Surrogate-model predictions

We ran estimated HSE06 on Ge on W's site next to Ta on W's site in 2H-WS2 (P63/mmc) (remark: shallow levels aren't counted) and found that its (−1/−2) thermodynamic transition level above the valence band edge is 0.73 eV. When Ge replacing B adjacent to O replacing N in hexagonal boron nitride is calculated with ML-estimated HSE06, the association energy (Ge(B)[−1] + O(N)[+1] → (Ge(B)-O(N))[0], > 0 is attractive) is 3.04 eV. When a Ga-on-O antisite defect adjacent to Li replacing Ga in beta-gallium(III) oxide (C2/m, #12) is calculated with ML-estimated HSE06, the association energy (Ga(O)[+1] + Li(Ga)[−2] → (Ga(O)-Li(Ga))[−1], > 0 is attractive) is 1.78 eV. When Ba replacing Al adjacent to a H interstitial in α-aluminum oxide is calculated with ML-HSE06, the association energy (Fermi energy at the valence band edge, > 0 is attractive) is 0.18 eV. When Cd on Ga's site next to Ga on Zn's site in InGaZnO4 (P2/m) (an ordered alloy) is calculated with estimated HSE06, the association energy (Fermi energy at mid-gap, > 0 is attractive) is 0.46 eV. We ran estimated HSE06 on Mn diffusing interstitially in 4H-silicon carbide (q = +1) and found that its migration barrier is 3.42 eV. When W replacing Hf adjacent to W replacing Hf in polar orthorhombic hafnia (Pca2_1, #29) is calculated with ML-HSE06, the association energy (W(Hf)[+1] + W(Hf)[+2] → (W(Hf)-W(Hf))[+3], > 0 is attractive) is 0.07 eV. When C replacing Al adjacent to a Fe interstitial in 2H-aluminum nitride is calculated with ML-HSE06 (remark: shallow levels aren't counted), the (+3/+2) thermodynamic transition level below the conduction band edge is 4.45 eV. We ran ML-estimated HSE06 on vanadium (V, which isn't a vacancy) on Si's site next to interstitial N in diamond cubic Si (Fd-3m) and found that its association energy (vanadium(Si)[0] + N(i)[0] → (vanadium(Si)-N(i))[0], > 0 is attractive) is 1.51 eV. When La replacing Ge adjacent to a Ge self-interstitial in α-quartz germania is calculated with surrogate HSE06 (remark: shallow levels aren't counted), the (+1/−1) thermodynamic transition level below the conduction band edge is 0.74 eV. When migration of the Cu(Zn)–Vac(Zn) pair in wurtzite zinc(II) oxide (q = -3) is calculated with ML-HSE06, the migration barrier is 1.14 eV. We ran ML-HSE06 on Te on O's site next to interstitial Mn in monoclinic ZrO2 (P21/c) and found that its association energy (neutral defects, > 0 is attractive) is 0.42 eV. We ran surrogate HSE06 on Al replacing Ti adjacent to a Ni interstitial in anatase (titania) and found that its association energy (neutral defects, > 0 is attractive) is 2.96 eV. When Zn replacing Ga adjacent to a N interstitial in CuAu-type In0.5Ga0.5As (an ordered alloy) is calculated with ML-HSE06, the association energy (Zn(Ga)[−1] + N(i)[+1] → (Zn(Ga)-N(i))[0], > 0 is attractive) is 0.61 eV. We ran estimated HSE06 on interstitial Be next to interstitial vanadium (V, which isn't a vacancy) in zinc-blende InP (F-43m) and found that its association energy (Fermi energy at the conduction band edge, > 0 is attractive) is 0.96 eV. When Hf on Y's site next to Sc on Y's site in cubic Y2O3 (Ia-3) is calculated with ML-HSE06, the association energy (Hf(Y)[+1] + Sc(Y)[0] → (Hf(Y)-Sc(Y))[+1], > 0 is attractive) is 0.09 eV. When In replacing B adjacent to a Fe interstitial in cubic boron arsenide (F-43m, #216) is calculated with ML-HSE06 (remark: shallow levels aren't counted), the (+1/0) thermodynamic transition level below the conduction band edge is 0.88 eV. When Ca replacing Si adjacent to F replacing O in α-quartz silicon dioxide (P3_221, #154) is calculated with ML-estimated HSE06, the association energy (Fermi energy at mid-gap, > 0 is attractive) is 4.2 eV. When Sn diffusing interstitially in rhombohedral LAO (q = +2) is calculated with ML-estimated HSE06, the migration barrier is 1.45 eV. When Bi on a lattice site adjacent to P on a lattice site in cubic diamond (carbon) is calculated with ML-predicted HSE06, the association energy (neutral defects, > 0 is attractive) is 1.44 eV. We ran ML-HSE06 on a vacant In site adjacent to a C interstitial in cubic indium(III) oxide and found that its association energy (Vac(In)[0] + C(i)[+3] → (Vac(In)-C(i))[+3], > 0 is attractive) is 4.6 eV. When In replacing Hf adjacent to W replacing Hf in ordered Hf0.5Zr0.5O2 (Pc, #7) (an ordered alloy) is calculated with estimated HSE06 (remark: shallow levels aren't counted), the (+1/0) thermodynamic transition level above the valence band edge is 3.27 eV. When As on Te's site next to Fe on Cd's site in zinc-blende CdTe (F-43m) is calculated with ML-predicted HSE06, the association energy (As(Te)[−1] + Fe(Cd)[0] → (As(Te)-Fe(Cd))[−1], > 0 is attractive) is 0.13 eV. We ran ML-predicted HSE06 on Cu on Ga's site next to Si on Ga's site in wurtzite GaN (P63mc) and found that its association energy (neutral defects, > 0 is attractive) is 3.13 eV. We ran estimated HSE06 on W replacing Ga adjacent to an O interstitial in gallium antimonide-I and found that its association energy (W(Ga)[0] + O(i)[0] → (W(Ga)-O(i))[0], > 0 is attractive) is 0.2 eV. We ran ML-estimated HSE06 on a vacant Zn site adjacent to a Cu interstitial in zinc telluride (F-43m, #216) and found that its association energy (neutral defects, > 0 is attractive) is 2.66 eV.